Crystal; Space group; Case; Theory; Valence band maximum below the vacuum level [eV]
triclinic BAcGaAlO6; P-1, no. 2; (1 -1 2) facet; ML-r²SCAN; 6.31
monoclinic Ag2Sc2GeO6; C2/m, no. 12; (1 1 0) facet; ML-r²SCAN; 5.69
C9H5Cl2NO; P2/c; (111) surface; ML-r2SCAN+rVV10; 5.76
rhombohedral LiAl7Ga8TeS15; R3m, no. 160; (10-14) facet; ML-r2SCAN+rVV10; 5.44